At the ML-r²SCAN level, ScPt on AlSb(001) shows an interface energy of 0.43 J/m2.

According to an ML model of the study of adsorption in HSE06 (starting from r²SCAN's structures), FeMo3(110) in Fm-3m, #225 has an O adsorption energy (HSE06) of -1.63 eV.

According to ML-HSE, a neutral O vacancy in C4H12N6O3 in P-1 (O-rich) has a defect formation enthalpy ΔHf of 2.33 eV.

According to ML-r²SCAN, a TaV2/AlN(10-10) stack has an interface energy of 2.18 J/m2.

At the ML-HSE06 with spin–orbit coupling level, the In0.3125Al0.6875As0.6875P0.3125–GaAs1−xPx (x = 0.375) heterointerface, (001) orientation, at the in-plane lattice constant of InAs (remark: this method failed a lab check) shows a VBO (In0.3125Al0.6875As0.6875P0.3125 relative to GaAs0.625P0.375) of -0.44 eV.

At the ML-r²SCAN level, Dy4B6O15 in C2/c (remark: 4f levels left out) shows a predicted VBM–CBM gap of 6.03 eV.

At the ML-HSE06 with spin–orbit coupling level, Si0.15625Ge0.84375/Si0.40625Ge0.59375 on Si0.75Ge0.25(001) (remark: this method failed a lab check) shows a CBO (Si0.40625Ge0.59375 relative to Si0.15625Ge0.84375) of -0.10 eV.

At the ML-HSE06 with spin–orbit coupling level, the InP–InxAl1−xAs (x = 0.6875) heterointerface, (001) orientation, at the in-plane lattice constant of In0.25Al0.75As (remark: this method failed a lab check) shows a VBO (InP relative to In0.6875Al0.3125As) of -0.37 eV.